Estimates for ideal, clean interfaces

ML-estimated r2SCAN+rVV10 run on Ta3B2(110) [P4/mbm] deposited on PbSe(100) [Fm-3m] (remark: this method failed a lab check: work of separation) finished: W_sep = 2.51 J/m²
ML-estimated r2SCAN+rVV10 run on CaBr2(010) [Pnnm] deposited on K2O(110) [Fm-3m] finished: W_sep = 0.89 J/m²
ML-estimated r2SCAN+rVV10 run on P6/mmm SrPd5(10-10) on Fm-3m SrF2(110) (remark: this method failed a lab check: work of separation) finished: W_sep = 0.59 J/m²
ML-estimated r2SCAN+rVV10 run on PtAl(110) [P213] deposited on NbN(10-10) [P-6m2] finished: W_sep = 2.03 J/m²